Predictions of a model fitted to DFT (not calculations)

Q: What does ML-r2SCANh give for a neutral vacant O site (Va(O)) in monoclinic nickel metavanadate (C2/c) (O-rich growth conditions)?
A: The formation energy is 3.94 eV.

Task: estimate the ML-r2SCAN result for a neutral Hf vacancy in Hf(CO3)2 (P-3) (Hf-rich).
Answer: formation energy 16.34 eV